Estimates, from a fitted model

ML-estimated E_g [electron volts]:
La₄InSbTe₉: 0.62
K₃Ta₃Ge₂Se₁₃: 1.4
La2Co2Se2S3: 0.8
CsTi0.28W1.72O6: 3.3
Na₂Zn₀.₉₈Hg₀.₀₂Ge₂S₆: 3.0
In0.9Ga0.1N: 1.1
Mg₀.₉₇Cd₀.₀₃SO₄: 8.1
EuCd₁.₉₈Zn₀.₀₂P₂: 1.2
Ga₂Sn₂O₇: 4.0
LiRuB₁₄: 1.9
P21 NaGdSiSe4: 2.7
Ba0.98Sr0.02Li2SnS4: 3.1
Mg₀.₃₂Ba₀.₆₈O: 4.9
Tb₃BO₃N₂: 3.1
SiSnO3: 3.4
Cu₀.₁₄₄Ag₁.₆₅₆Se: 0.55
Mg0.5Zn0.5MoO4: 4.1
R-3m FeCoO₂: 2.4
MnSi₀.₃Ge₀.₇O₄: 2.3
Ga4GeC4: 1.8
RbDyCdTe₃: 1.8
CaTa2V2O11: 2.6
TlCdGaSe₂S: 2.1
K₃PbBr₅: 3.7
CrS₀.₃O₀.₇Br: 1.7
Nd₄Au₁.₃Er₀.₇O₉: 2.5
CoPSe3: 1.4
LaMgAsO: 1.9
CrZnO4: 2.3
ZnAl₂Se₂O₂: 3.7
Pnma MgSeO₄: 5.4
NTi₃O₉: 2.9